Estimated by a model fitted to DFT

Hf5Te4(110) [I4/m] grown on ZrO2(110) [Fm-3m]
functional: ML-predicted r²SCAN+rVV10
remark: this method failed a lab check: work of separation
ideal work of separation: 1.23 J/m²

I4/mmm Pa(101) on Imm2 Cu2SnTe3(101)
functional: ML-predicted r²SCAN+rVV10
ideal work of separation: 2.49 J/m²

Zr3Si(110) [P42/n] grown on NdHg(110) [Pm-3m]
functional: ML-predicted r²SCAN+rVV10
ideal work of separation: 2.49 J/m²

CaCO3(10-14) [R-3c] grown on Na2PtO2(011) [Immm]
functional: ML-predicted r²SCAN+rVV10
ideal work of separation: 0.79 J/m²